Surrogate-model predictions

NiSi, mobile interstitial H, orthorhombic by surrogate r2SCAN → kinetic barrier to long-range diffusion 0.56 eV
monoclinic HfO2, complex of a P_Hf substitution and an extra, interstitial N atom by estimated HSE06 → E_B (neutral) 3.38 eV
hexagonal La2O3, Ca on La's site next to I on O's site by estimated HSE06 → defect-pair binding energy for Ca_La(-1) + I_O(+1) → Ca_La–I_O(0) 0.86 eV
c-BN, first-neighbour pair formed by the Cl_i defect and one La atom in place of a host B atom by ML-HSE06 (remark: shallow levels aren't counted) → transition level for +2/+1 relative to the VBM 0.13 eV
bulk 2H-WSe2, complex of C substituting for Se and Si replacing a W atom by surrogate HSE06 (remark: shallow levels aren't counted) → E(0/-1) − E_VBM 0.3 eV
bixbyite Y2O3, aluminum atom occupying an yttrium site paired with a cobalt interstitial by ML-HSE06 → binding energy (positive if they attract) (Al_Y(0) + Co_i(0) → Al_Y–Co_i(0)) 0.64 eV
Hf0.5Zr0.5O2 in hafnia's polar orthorhombic form, with Hf and Zr in alternate (001) planes, substitutional W on the Hf site immediately neighbouring substitutional Fe on the Zr site by ML-predicted HSE06 → binding energy for Fe_Zr(-2) + W_Hf(0) → Fe_Zr–W_Hf(-2) 0.14 eV
α-quartz SiO2 (space group P3221), S on O's site next to interstitial N by ML-predicted HSE06 → binding energy (Fermi level at mid-gap) 0.66 eV
corundum (Al2O3), Sc_Al-Zr_Al complex by surrogate HSE06 (remark: shallow levels aren't counted) → -1/-2 transition level relative to the CBM (downward) 0.49 eV
wurtzite AlN, N atom at an interstitial site beside substitutional Cd on the Al sublattice by ML-predicted HSE06 (remark: shallow levels aren't counted) → -1/-2 level relative to the VBM 3.47 eV
TiO2 (space group I41/amd), mobile interstitial I carrying total charge -1, anatase by surrogate r2SCAN → diffusion barrier 1.11 eV
rock-salt TiN, Cr(N) diffusing via V(N) by ML-predicted r2SCAN → migration barrier 3.68 eV
zinc-blende ZnSe, Ga on Zn's site next to S on Se's site by ML-predicted HSE06 → binding energy associated with Ga_Zn(+1) + S_Se(0) → Ga_Zn–S_Se(+1) 0.14 eV
4H-SiC (space group P63mc), Si atom occupying a C site beside an I atom occupying a Si site by ML-predicted HSE06 → binding energy (positive if they attract) (I_Si(0) + Si_C(0) → I_Si–Si_C(0)) 0.97 eV
diamond-cubic Ge (space group Fd-3m), Cu_i-Cu_i pair by ML-HSE06 (remark: shallow levels aren't counted) → thermodynamic charge transition level (+2/0) from the valence band 0.66 eV
β-Si3N4, Ga_N-P_Si complex by ML-HSE06 (remark: shallow levels aren't counted) → +3/+2 thermodynamic level below the CBM 5.52 eV
zinc-blende AlAs (space group F-43m), F_As-P_Al pair by ML-HSE06 (remark: shallow levels aren't counted) → -1/-2 charge-state transition energy above the VBM 2.04 eV
zinc-blende InP (space group F-43m), one W atom in place of a host In atom immediately neighbouring the Mg-on-In substitution by surrogate HSE06 (remark: shallow levels aren't counted) → +2/+1 charge-state transition energy above the VBM 0.61 eV
zircon-type HfSiO4, Cd on Hf's site next to Nb on Hf's site by ML-estimated HSE06 (remark: shallow levels aren't counted) → (0/-1) level measured from the valence band maximum 0.92 eV
GaAs, Li_Ga + V_Ga complex [-5], zinc-blende by ML-r2SCAN → kinetic barrier to long-range diffusion 1.76 eV
InGaZnO4 (space group P2/m), one P atom in place of a host Zn atom as a nearest neighbour of Li substituting for In, an ordered alloy by surrogate HSE06 (remark: shallow levels aren't counted) → energy of the +1/-1 transition above the valence band top 2.9 eV
silicon, As_Si-Sc_Si complex by ML-HSE06 → defect-pair binding energy for As_Si(+1) + Sc_Si(-1) → As_Si–Sc_Si(0) 0.96 eV
GaN (gallium nitride), substitutional boron impurity at the gallium site complexed with vanadium at an interstitial site by ML-predicted DFT-HSE06 → pairing energy (energy released on pairing) for B_Ga[0] + vanadium_i[0] → (B_Ga-vanadium_i)[0] 1.29 eV
bixbyite In2O3 (space group Ia-3), first-neighbour pair formed by the Re-on-In substitution and the V_O defect by ML-HSE06 → binding energy of the neutral pair 0.52 eV
SnO (space group P4/nmm), N migration by the interstitial mechanism, tetragonal, charge -3 by surrogate r2SCAN → migration barrier 1.21 eV
ZrSiO4 (space group I41/amd), Cu on Si's site next to Mo on Zr's site by surrogate HSE06 (remark: shallow levels aren't counted) → position of the 0/-1 level above the VBM 3.02 eV
rock-salt MgO, complex of substitutional N on the O site and the I_O substitutional defect at nearest-neighbour separation by ML-estimated HSE06 → energy released by the reaction I_O(+1) + N_O(-1) → I_O–N_O(0) 0.6 eV
bulk 2H-MoS2, lanthanum substituting for molybdenum paired with a W_Mo substitution by ML-estimated HSE06 (remark: shallow levels aren't counted) → transition level above valence band (+1/0) 0.03 eV
orthorhombic Si2N2O, In_Si-N_O pair by estimated HSE06 (remark: shallow levels aren't counted) → transition level above valence band (-1/-2) 3.42 eV
monoclinic ZrO2 (space group P21/c), nearest-neighbour configuration of Ge occupying one Zr site and an extra C atom between lattice sites by estimated HSE06 (remark: shallow levels aren't counted) → E(+4/+2) − E_VBM 2.43 eV
rhombohedral YOF, -4 state of the Ca_Y-V_Y pair by ML-estimated r2SCAN → migration barrier 2.88 eV
ZnTe (space group F-43m), migration of interstitial S, zinc-blende, charge 0 by surrogate HSE06 → kinetic barrier to long-range diffusion 0.7 eV